# Neural-network predictions for known or invented materials (not first-principles results)

amorphous Ti0.7Pr0.3O1.85 gate dielectric on 4H-SiC | ML-r2SCAN with hybrid band edges (remark: a learned potential made the glass; this method failed a lab check; 4f levels left out) | electron injection barrier -0.28 eV
amorphous SrO gate dielectric on SiGe | ML-r2SCAN with hybrid band edges (remark: a learned potential made the glass; this method failed a lab check) | electron injection barrier 1.08 eV
amorphous La0.6Si0.4O1.7 on InGaAs2 | ML-r2SCAN with hybrid band edges (remark: a learned potential made the glass; this method failed a lab check) | electron injection barrier 3.44 eV
amorphous RaO gate dielectric on GaN | ML-r2SCAN with hybrid band edges (remark: a learned potential made the glass; this method failed a lab check) | electron injection barrier 0.56 eV
amorphous Si0.6Sc0.4O1.1N0.47 gate dielectric on GaN | ML-r2SCAN with hybrid band edges (remark: a learned potential made the glass; this method failed a lab check) | electron injection barrier 2.50 eV
amorphous Tm0.7Si0.3O1.65 gate dielectric on single-layer WSe2 | ML-r2SCAN with hybrid band edges (remark: a learned potential made the glass; this method failed a lab check; 4f levels left out) | electron injection barrier 2.29 eV
amorphous Y0.6Ti0.4O1.7 on GaN | ML-r2SCAN with hybrid band edges (remark: a learned potential made the glass; this method failed a lab check) | electron injection barrier 1.19 eV
amorphous Be0.6Tb0.4O1.2 gate dielectric on 4H-SiC | ML-r2SCAN with hybrid band edges (remark: a learned potential made the glass; this method failed a lab check; 4f levels left out) | electron injection barrier 0.94 eV
amorphous Zr0.2Ti0.8O2 gate dielectric on InAs | ML-r2SCAN with hybrid band edges (remark: a learned potential made the glass; this method failed a lab check) | electron injection barrier 2.05 eV
amorphous Zn0.8Ta0.2O1.3 on monolayer WSe2 | ML-r2SCAN with hybrid band edges (remark: a learned potential made the glass; this method failed a lab check) | electron injection barrier 0.37 eV
amorphous Al0.8Hf0.2O1.6 on monolayer MoS2 | ML-r2SCAN with hybrid band edges (remark: a learned potential made the glass; this method failed a lab check) | electron injection barrier 2.34 eV
amorphous B0.6P0.4O1.5 gate dielectric on InP | ML-r2SCAN with hybrid band edges (remark: a learned potential made the glass; this method failed a lab check) | electron injection barrier 5.00 eV
amorphous Sr0.8Fe0.2O1.1 gate dielectric on Ge | ML-r2SCAN with hybrid band edges (remark: a learned potential made the glass; this method failed a lab check) | electron injection barrier 1.96 eV
amorphous Nd0.8Sc0.2O1.5 gate dielectric on Ge | ML-r2SCAN with hybrid band edges (remark: a learned potential made the glass; this method failed a lab check; 4f levels left out) | electron injection barrier 2.60 eV
amorphous Mg1O0.61N0.26 on monolayer MoTe2 | ML-r2SCAN with hybrid band edges (remark: a learned potential made the glass; this method failed a lab check) | electron injection barrier 1.53 eV
amorphous Ga2Ti2O7 gate dielectric on InGaAs2 | ML-r2SCAN with hybrid band edges (remark: a learned potential made the glass; this method failed a lab check) | electron injection barrier 1.77 eV
amorphous GaN0.14O1.29 gate dielectric on InSb | ML-r2SCAN with hybrid band edges (remark: a learned potential made the glass; this method failed a lab check) | electron injection barrier 1.02 eV
amorphous Ga0.8Mg0.2O1.02N0.25 on GaN | ML-r2SCAN with hybrid band edges (remark: a learned potential made the glass; this method failed a lab check) | electron injection barrier 0.27 eV
amorphous Tm0.8Ti0.2O1.6 gate dielectric on SiGe | ML-r2SCAN with hybrid band edges (remark: a learned potential made the glass; this method failed a lab check; 4f levels left out) | electron injection barrier 1.88 eV
amorphous Sm0.8Ta0.2O1.7 on SiGe3 | ML-r2SCAN with hybrid band edges (remark: a learned potential made the glass; this method failed a lab check; 4f levels left out) | electron injection barrier 2.24 eV
amorphous Sr0.7Si0.3O1.3 on 4H-SiC | ML-r2SCAN with hybrid band edges (remark: a learned potential made the glass; this method failed a lab check) | electron injection barrier 0.56 eV
amorphous Lu2O3 gate dielectric on 4H-SiC | ML-r2SCAN with hybrid band edges (remark: a learned potential made the glass; this method failed a lab check) | electron injection barrier -0.09 eV
amorphous Sc0.8Y0.2O1.5 gate dielectric on GaN | ML-r2SCAN with hybrid band edges (remark: a learned potential made the glass; this method failed a lab check) | electron injection barrier 1.63 eV
amorphous Ga0.9Mg0.1O1.45 on Si | ML-r2SCAN with hybrid band edges (remark: a learned potential made the glass; this method failed a lab check) | electron injection barrier -0.45 eV
amorphous Y0.9Si0.1O1.55 gate dielectric on single-layer WSe2 | ML-r2SCAN with hybrid band edges (remark: a learned potential made the glass; this method failed a lab check) | electron injection barrier 2.75 eV
amorphous AlNbO4 gate dielectric on GaN | ML-r2SCAN with hybrid band edges (remark: a learned potential made the glass; this method failed a lab check) | electron injection barrier 1.34 eV
amorphous Ti0.6Sc0.4O1.31N0.33 gate dielectric on single-layer MoTe2 | ML-r2SCAN with hybrid band edges (remark: a learned potential made the glass; this method failed a lab check) | electron injection barrier 0.51 eV
amorphous Pr2Zr2S7 gate dielectric on 4H-SiC | ML-r2SCAN with hybrid band edges (remark: a learned potential made the glass; this method failed a lab check; 4f levels left out) | electron injection barrier -0.06 eV
amorphous Be0.7Mg0.3O1.41N0.16 gate dielectric on 4H-SiC | ML-r2SCAN with hybrid band edges (remark: a learned potential made the glass; this method failed a lab check) | electron injection barrier 1.24 eV
amorphous Si2Ta2Te9 gate dielectric on Si3Ge | ML-r2SCAN with hybrid band edges (remark: a learned potential made the glass; this method failed a lab check) | electron injection barrier 1.09 eV
amorphous Ti0.6La0.4O1.54N0.17 on monolayer MoS2 | ML-r2SCAN with hybrid band edges (remark: a learned potential made the glass; this method failed a lab check) | electron injection barrier 2.12 eV
amorphous B2Hf2O7 on SiGe | ML-r2SCAN with hybrid band edges (remark: a learned potential made the glass; this method failed a lab check) | electron injection barrier 2.51 eV